sphene (TiCaSiO<sub>5</sub>) [C2/c, monoclinic] by ML-r2SCAN => r2SCAN-BTE orientationally averaged lattice thermal conductivity at 300 K in the isotopically pure limit 3.3 W/(m K)
Ba<sub>8</sub>Sb<sub>3</sub>Te<sub>6</sub>As<sub>8</sub>Au<sub>7</sub> [P2<sub>1</sub>, monoclinic], temperature: 300 by ML-r2SCAN => r2SCAN-BTE orientationally averaged lattice thermal conductivity at 300 K in the isotopically pure limit 0.47 W/(m K)
ScAuSn [F-43m], at 300 K by ML-r2SCAN => monoisotopic lattice thermal conductivity 11.5 W/(m K)
MnAsO<sub>4</sub>F [P-1, triclinic], temp. 300 K by ML-r²SCAN+U => monoisotopic lattice thermal conductivity 12.1 W/(m K)
ZrBa<sub>4</sub>N<sub>4</sub> [P-1, triclinic] by ML-r²SCAN+rVV10 => r2SCAN-BTE orientationally averaged lattice thermal conductivity at 300 K in the isotopically pure limit 1.06 W/(m K)
CoS [P4<sub>2</sub>/m, tetragonal], temp. 300 K by ML-r2SCAN => monoisotopic lattice thermal conductivity 13.9 W/(m K)
CdBa<sub>2</sub>Se<sub>3</sub> [Pnma, orthorhombic], temp. 300 K by ML-r²SCAN+rVV10 => monoisotopic lattice thermal conductivity 1.48 W/(m K)
Zn<sub>2</sub>Ge<sub>2</sub>TeWO<sub>12</sub> [P-1, triclinic] by ML-r2SCAN => r2SCAN-BTE orientationally averaged lattice thermal conductivity at 300 K in the isotopically pure limit 4.4 W/(m K)
CaCdO2 [Pna21], temperature: 300 by ML-r2SCAN => r2SCAN-BTE orientationally averaged lattice thermal conductivity at 300 K in the isotopically pure limit 7.7 W/(m K)
CuLiS [R-3m, rhombohedral] by ML-r²SCAN+rVV10 => r2SCAN-BTE orientationally averaged lattice thermal conductivity at 300 K in the isotopically pure limit 1.85 W/(m K)
CdAg<sub>2</sub>SiSe<sub>3</sub>S [Cm, monoclinic], temp. 300 K by ML-r2SCAN => monoisotopic lattice thermal conductivity 0.50 W/(m K)
ScAuSe<sub>2</sub> [C2/c, monoclinic] by ML-r²SCAN+rVV10 => r2SCAN-BTE orientationally averaged lattice thermal conductivity at 300 K in the isotopically pure limit 1.94 W/(m K)